These calculated values have been blurred a little, so none is exact.

Density functional theory with approximate HSE06 puts the three-dimensional migration energy for migration of the F_O–V_O pair in bixbyite diindium trioxide (q = +1) (remark: r2SCAN's barrier changed by -0.48 eV from the smaller supercell to the larger, so it may not be converged in the cell's size; The final single points moved r2SCAN's barrier by +0.17 eV, so it depends on the k-points, or on which electronic state a run finds; At the lowest form or the saddle a carrier is only weakly bound, and spreads over much of the supercell) at about 1.49 eV.
Checked the approximate HSE06 three-dimensional migration energy for Ca migration by the vacancy mechanism in MgO (Fm-3m, rock-salt, on Mg's site, paired with a vacancy of Mg, charge -2) and got about 2.4 eV.
Our approximate r²SCAN estimate of the three-dimensional migration energy for Pd_i migration in garnet Y3Al5O12 (q = 0) is 0.19 eV.
This section concerns migration of the Ge_Ti–V_Ti pair in anatase titanium(IV) oxide (q = -4) (remark: The r2SCAN search in 96 sites also met a path whose top is at only about 2.0 eV), whose 2D migration barrier in the (1 0 -1) plane in approximate r²SCAN is 2.2 eV.
For W_i migration in zircon-type hafnium(IV) silicate (q = +2, unpaired electrons: 2), the migration barrier along [0 0 1] expected from approximate HSE06 is about 1.67 eV.
For Ni_i migration in polar orthorhombic hafnium(IV) oxide (q = 0), we find the approximate r²SCAN migration barrier along [0 0 1] to be 0.73 eV.
The approximate r²SCAN data give the three-dimensional migration energy for B migration by the interstitial mechanism in InP (F-43m, zinc-blende, charge +1) as about 1.05 eV.
Our approximate HSE06 estimate of the 2D migration barrier in the (0 0 1) plane for W_i migration in tetragonal tin(II) oxide (q = +3, unpaired electrons: 1) (remark: r2SCAN's barrier changed by +0.41 eV from the smaller supercell to the larger, so it may not be converged in the cell's size) is about 2.0 eV.
Within the approximate r²SCAN approximation, the three-dimensional migration energy for migration of the Si_Ti–V_Ti pair in rutile titanium(IV) oxide (q = -4) takes the value about 1.52 eV.
